Values estimated by a neural network for materials that may not exist (not simulated directly)

## 90.1SnO2·4.9In2O3·4.9Bi2O3 glass
ML-r²SCAN results
remark: a learned potential made the glass
low-frequency dielectric constant: 16